Machine-learned estimates follow: all values approximate what the named method would give, and none is a calculation or measurement. Some random noise has been added.

The relaxed film-substrate work of separation that ML-r2SCAN meta-GGA assigns to the interface between CuAu(101) and Li₃PO₄(110) containing 1/4 ML of B (remark: not checked against measurements) is about 0.4 J m-2.
Note on the La(001)/YF₃(010) boundary decorated with F impurities at 1.1e15 cm⁻² (remark: this method failed a lab check: a work of adhesion's change between two substrates): work of separation (relaxed separated slabs minus the joined interface, per unit area, with the impurity on its preferred side) with ML-r2SCAN+rVV10 is 0.89 J m-2.
ML-r2SCAN+rVV10 relaxed work of separation for Ag(001) on SrMoO₃(110) with 1.1e15 F atoms per square centimetre where the two meet (remark: this method has passed no lab check, and failed one on pairs that react): 1.2 J m-2.
Checked the ML-r2SCAN meta-GGA work of separation after relaxation for the Ru(0001)/B-terminated VB₂(0001) junction incorporating 3.7 atoms of O per square nanometre (remark: not checked against measurements) and got 1.5 J m-2.
The predicted relaxed film-substrate work of separation for CuPd(110) in contact with PbF₂(111) across an interface containing a sheet density of 4.2e14 Mn atoms per cm² (remark: this method failed a lab check: a work of adhesion's change between two substrates), using ML-r2SCAN+rVV10, is 1.0 J m-2.
Evaluating the relaxed separation work (lower of the values for leaving the impurity on the film or on the substrate) for Rh(001) on LiNbO₃(11-20) with a sheet density of 1.3e15 P atoms per cm² where the two meet (remark: this method failed a lab check: a work of adhesion's change between two substrates) with ML-r2SCAN+rVV10 gives 0.5 J m-2.
We report the ML-r2SCAN+rVV10 interfacial work of separation (both surfaces relaxed, impurity retained by the one that binds it more strongly) for Mo(110)/polar orthorhombic hafnia-type ZrO₂(210) with 2.6 atoms of F per square nanometre between film and substrate (remark: this method failed a lab check: a work of adhesion's change between two substrates) as 1.81 J m-2.
Evaluating the work of separation after relaxation for the Au(111)/zinc blende-type SiC(110) stack with B at a dose of 4.3e14 cm^-2 between the layers (remark: this method failed its lab check) with ML-r2SCAN+rVV10 gives about 2.6 J m-2.
The ML-r2SCAN meta-GGA number for the interfacial work of separation of the Fe(110)/NiGe(210) junction incorporating a sheet density of 4.0e14 O atoms per cm² (remark: not checked against measurements) is 2.25 J m-2.
With exchange and correlation described by ML-r2SCAN+rVV10, the relaxed separation energy per unit area for the Nb(110)/MgTiO₃(10-14) stack with C at 0.89 monolayer coverage between the layers (remark: this method failed a lab check: a work of adhesion's change between two substrates) is 0.44 J m-2.
Turning to an overlayer of Ni(111) on VN(110) with O at an areal density of 11.8 nm^-2 at the buried interface (remark: not checked against measurements), the ML-r2SCAN meta-GGA interfacial work of separation (both surfaces relaxed, impurity retained by the one that binds it more strongly) amounts to 0.61 J m-2.
The relaxed adhesion energy (work per area to split the interface, minimized over which surface keeps the impurity) that ML-r2SCAN+rVV10 assigns to a film of Ni(111) on rock salt-type TaN(001) with 3.1 S atoms per square nanometre at the interface (remark: this method has passed no lab check, and failed one on pairs that react) is 2.3 J m-2.
